formula & space group & system & method & remark & result \\
\hline
cubic Ra4HfZrSn2O12 & Fm-3m & V_Hf, in the growth limit that most favours this defect & ML-r2SCAN with HSE06 band edges & further charges may be stable & formation energy with Fermi level in mid gap 2.60 eV \\
cubic AgBi5O8 & P4_332 & - & ML-r2SCAN+U & - & formation energy -1.17 eV per atom \\
bilayer IrS2 & - & - & ML-r2SCAN+rVV10 & this method failed a lab check & work of separation 0.558 J/m² \\
YO & P63/mmc & - & ML-HSE06 & - & estimated band gap 0.00 eV \\